Within ML-r2SCAN+rVV10, Pm-3m TiRu(110)/Pm-3m Ca3PN(110), fit 2 is found to have an interface dipole of 2.98 eV.